1. AuInS2 (space group I-42m): ML-r2SCAN+rVV10 estimated direct-gap volume deformation potential aV -0.4 eV
2. C3Cl9N3O3 (space group P-1, no. 2): ML-r2SCAN+rVV10 estimated direct-gap volume deformation potential aV 0.7 eV